# Approximate values from a learned model for materials that may not exist (not simulated directly)

NiCo2Ir [P4/nmm] by ML-r2SCAN → predicted VBM–CBM gap 0.00 eV
Sc2SiNb12O33 [Cmmm] by ML-r2SCAN → predicted VBM–CBM gap 0.00 eV
KCuNiF6 [F-43m] by ML-r2SCAN+U → predicted VBM–CBM gap 1.06 eV
InTeF [P3m1] by ML-r2SCAN+rVV10 → predicted VBM–CBM gap 1.36 eV
In7SbSe20 [Cm] by ML-r2SCAN+rVV10 → predicted VBM–CBM gap 1.05 eV
YTiSbO6 [P312] by ML-TASK → predicted VBM–CBM gap 3.93 eV
Ba2RhCu3Si4 [P-4m2] by ML-r2SCAN → predicted VBM–CBM gap 0.00 eV
K3RbBa2TlSb3O11 [P21/c] by ML-r2SCAN → predicted VBM–CBM gap 2.98 eV
HfGaSe4 [Fd-3m] by ML-r2SCAN+rVV10 → predicted VBM–CBM gap 0.00 eV
V12ReOs3 [Pm-3m] by ML-r2SCAN → predicted VBM–CBM gap 0.00 eV
Ti6Sb2P [P-62m] by ML-r2SCAN → predicted VBM–CBM gap 0.00 eV
CoCrO3 [R-3] by ML-r2SCAN+U+rVV10 → predicted VBM–CBM gap 2.30 eV
Cr2Co3 [I4/mmm] by ML-OFR2 → predicted VBM–CBM gap 0.00 eV
Ba4Pd3Pt8Au [C2/m] by ML-r2SCAN → predicted VBM–CBM gap 0.00 eV
NbWO5 [C2/c] by ML-r2SCAN+U → predicted VBM–CBM gap 1.18 eV
Ra2Ho4Zr3O14 [Fddd] by ML-r2SCAN (remark: 4f levels left out) → predicted VBM–CBM gap 3.99 eV